Approximate values from a learned model for real and hypothetical materials (not calculations):

Calculations on Bi2CdS4 (Fd-3m) with ML-r²SCAN and r²SCAN+rVV10 yield a static dielectric constant ε0 of 30.
With ML-r²SCAN and r²SCAN+rVV10, we obtain for MnHAsO3 (Cc) a static dielectric constant ε0 of 7.
With ML-r²SCAN+U and HSE06, we obtain for Sr2FeTaO6 (P21/c) a static dielectric constant ε0 of 38.
With ML-r²SCAN and r²SCAN+rVV10, we obtain for Ca4Ga4Te11S3 (Cmc21) a static dielectric constant ε0 of 19.